Surrogate-model predictions

| compound | theory | ideal work of separation (W_sep) [J/m2] |
|---|---|---|
| film of NaInS₂ (101̄4) on KO (110) | estimated r²SCAN+rVV10 | 0.6 |